Calculated results with some random noise added

Crystal, Symmetry, System, Functional, Remark, Result
sapphire (Al2O3), -, Ge_Al-Mg_Al complex, approximate HSE06, -, pair binding energy (Ge_Al(+1) + Mg_Al(-1) → Ge_Al–Mg_Al(0)) 0.25 eV
α-quartz SiO2, -, complex of Hf on the Si site and a Hf atom occupying a Si site, approximate HSE06, -, +1/0 level relative to the VBM 0.3 eV
monoclinic ZrO2, -, complex of C on the O sublattice and one Y atom in place of a host Zr atom at nearest-neighbour separation, approximate HSE06, C_O–Y_Zr(+5) may not be converged; C_O(+6) may not be converged; the host may rearrange around Y_Zr(+1), pair binding energy for a Fermi level at the host's own trapped hole's level 1 eV
wurtzite ZnO, P63mc, nearest-neighbor pair of substitutional Cu on the Zn sublattice and Cl on the O site, approximate HSE06, -, transition level above valence band (+1/0) 2.09 eV
bixbyite In2O3, Ia-3, Mg_In-Mo_In pair, approximate HSE06, -, thermodynamic charge transition level (+2/+1) from the valence band 1.74 eV
wurtzite BeO, -, empty Be lattice site immediately neighbouring the H interstitial, approximate HSE06, -, transition level above valence band (-1/-3) 8.22 eV
cubic Sc2O3, Ia-3, Si_Sc-Zr_Sc complex, approximate HSE06, -, binding energy (Fermi level at mid-gap) 0.09 eV
wurtzite GaN, P63mc, B on Ga's site next to Mn on Ga's site, approximate HSE06, -, neutral-state association energy 0.46 eV
LiTaO3, -, "interstitial Ga atoms in the +3 charge state, rhombohedral", approximate HSE06, -, migration barrier (within the (0 0 1) plane) 2.52 eV
β-Ga2O3, -, complex of a Zn atom occupying a Ga site and a Li atom at an interstitial site, approximate HSE06, -, transition level above valence band (+2/+1) 0.15 eV
SiC, -, "Sn_Si-V_Si pair carrying total charge -1, 3C, unpaired electrons: 1", approximate r2SCAN, "The final single points moved r2SCAN's barrier by -0.13 eV, so it depends on the k-points, or on which electronic state a run finds; At the lowest form or the saddle a carrier is only weakly bound, and spreads over much of the supercell", migration barrier (in all three dimensions) 4.42 eV
HfSiO4, I41/amd, single Al atom replacing Si as a nearest neighbour of the Si-on-Hf substitution, approximate HSE06, Al_Si–Si_Hf(+1) can rearrange into a lower defect; Al_Si–Si_Hf can rearrange into a lower defect; the host may rearrange around Al_Si–Si_Hf(+1); the host may rearrange around Al_Si–Si_Hf(+2), location of ε(+2/+1) above the valence band edge 0.33 eV